Estimates from a network trained on simulations for materials that may not exist (not calculations).

Pt<sub>3</sub>In in contact with a-ZrO<sub>2</sub> by ML-r²SCAN (remark: a learned potential made the glass) => unrelaxed work of adhesion 1.2 J m-2
orthorhombic HgBa<sub>2</sub>Te<sub>3</sub> in Pnma, no. 62 by ML-r²SCAN => predicted electronic band gap 1.3 eV